Surrogate-model predictions

Crystal; Functional; Remark; Interfacial work of separation [J/m2]
cubic ZrO₂(111)/orthorhombic Cu₃AsS₄(010) junction; ML-estimated r2SCAN+rVV10; -; 0.67
B2 LiTl(100)/rhombohedral RbLaO₂(0001) junction; ML-estimated r2SCAN+rVV10; this method failed a lab check: work of separation; 0.35
Fm-3m InTe(100) on Pm-3m ScF3(110); ML-estimated r2SCAN+rVV10; this method failed a lab check: work of separation; 0.29
cubic ThN(100)/tetragonal Ba₃SiO₅(001) junction; ML-estimated r2SCAN+rVV10; this method failed a lab check: work of separation; 1.11
WC-type ZrTe(112̄0)/tetragonal Nb₅Ge₃(110) junction; ML-estimated r2SCAN+rVV10; -; 2.35
tetragonal ZnGa₂Se₄(100)/cubic MgAl₂O₄(100) junction; ML-estimated r2SCAN+rVV10; -; 0.98
Immm Nb3B4(001) on Fm-3m LiCl(100); ML-estimated r2SCAN+rVV10; this method failed a lab check: work of separation; 0.45
hexagonal WC(101̄0)/tetragonal W₂B(211) junction; ML-estimated r2SCAN+rVV10; -; 5.36
H-phase Ti₂AlN(101̄0)/tetragonal TaRu(110) junction; ML-estimated r2SCAN+rVV10; -; 2.58
tetragonal Ta₂Se(001)/rhombohedral As(0001) junction; ML-estimated r2SCAN+rVV10; -; 0.36
hexagonal SrAg₅(0001)/hexagonal NiSb(0001) junction; ML-estimated r2SCAN+rVV10; -; 2.1
trigonal Ta₂C(0001)/cubic LaNi₂(100) junction; ML-estimated r2SCAN+rVV10; -; 3.85
cubic Ge(111)/trigonal Nd₂O₂S(0001) junction; ML-estimated r2SCAN+rVV10; -; 0.76
I-42m Cu2CdSnTe4(001) on Fd-3m ZnFe2O4(100); ML-estimated r2SCAN+rVV10; -; 1.02
face-centered cubic Au(110)/tetragonal Pt₂Si(101) junction; ML-estimated r2SCAN+rVV10; -; 2.4
P63/mmc Mo2GaC(0001) on P4/nmm SnO(001); ML-estimated r2SCAN+rVV10; this method failed a lab check: work of separation; 2.06
orthorhombic Cr₃C₂(001)/face-centered cubic Th(111) junction; ML-estimated r2SCAN+rVV10; -; 3.56
monoclinic HfTe₃(001)/tetragonal Ti₅Se₄(100) junction; ML-estimated r2SCAN+rVV10; -; 0.42
P63/mcm Sc5Ge3(10-11) on P63/mmc Ru(0001); ML-estimated r2SCAN+rVV10; -; 3.39
rhombohedral RbErS₂(0001)/rhombohedral RbTbSe₂(112̄0) junction; ML-estimated r2SCAN+rVV10; -; 0.32
monoclinic HfO₂(111̄)/orthorhombic InI(010) junction; ML-estimated r2SCAN+rVV10; -; 0.54
P-3m1 SiTe2(0001) on Fm-3m Al(110); ML-estimated r2SCAN+rVV10; -; 1
P4/mmm TiAlN2(001) [rock salt (100)] on R-3m PtCoO2(0001); ML-estimated r2SCAN+rVV10; -; 4.96
β-Ta₂N(101̄0)/cubic Ba₃SnO(110) junction; ML-estimated r2SCAN+rVV10; -; 1.6